Estimates, from a fitted model

Columns: ML-estimated average volume per atom [Å³]; ML-estimated thermal conductivity [W m⁻¹ K⁻¹]
Na₄Ce₂FeCoO₈: 12.70 2.46
Rb₂Cu₄Se₃: 22.5 0.94
Au₂F₈Sr: 16.14 1.00
C2/c KSm(WO4)2: 13.54 2.69
K₀.₉₂Na₀.₀₈RbCl₂: 33.1 1.87
CaMgNiF₆: 12.26 3.71
P-1 V3AgH2O9: 11.60 1.41
YbCrSe₄Ag₂: 22.0 0.59
KHoTe₂: 34.8 1.94
Fe₂H₁₃C₁₂NO₆F₂: 10.55 2.22
BaSrAl₄Se₈: 26.8 0.87
H₃SCl₃O: 16.94 1.28
Rb₃WS₃ClO: 29.4 0.67
Rb3As2Cl9: 29.3 0.57
GdAu₅: 19.26 41.2
Rb2SrTa2O7: 15.13 1.77